# A fitted model's guesses for materials that may not exist

ML-r2SCAN with hybrid band edges predicts that the amorphous Al0.9Pr0.1O1.5/SiGe interface (remark: a learned potential made the glass; this method failed a lab check; 4f levels left out) has a conduction band offset (Al0.9Pr0.1O1.5 relative to SiGe) of 2.19 eV. ML-r2SCAN gives the (110) face of lithium platinum arsenide (Li3Pt3As2) (space group Cmcm) an E_ad of O using r²SCAN of 0.04 eV. ML-HSE06 gives substitutional dysprosium on the lithium site in Li6NBr3 (space group Ibca) (remark: further charges may be stable; 4f levels left out) a trap level E_t − E_v (0/1-) of 3.51 eV. ML-r2SCAN gives La3Mn2Si2N3 (space group I4/mmm) an elastic shear modulus of 70 GPa. an ML model of a dielectric-dependent hybrid + SOC predicts that the BaHf0.75Ti0.25O3/KTa0.25Nb0.75O3 heterojunction on a (001) Ba0.5Pb0.5Hf0.25Sn0.75O3 substrate (remark: this method failed a lab check) has a ΔE_v (BaHf0.75Ti0.25O3 relative to KTa0.25Nb0.75O3) of -0.40 eV. ML-r2SCAN gives the (111) face of ScTaIr2 intermetallic (space group P4/mmm) a surface energy of 1.88 J m-2. ML-r2SCAN+rVV10 predicts that the (001) face of Be2Sn2Sb3As (space group C2) (from the bulk band edges) has an ionization potential of 4.45 eV. ML-r2SCAN gives a neutral Ni vacancy in Y2NiRhBi2 (space group P-4m2) (Ni-rich) a formation energy E_f of 0.17 eV.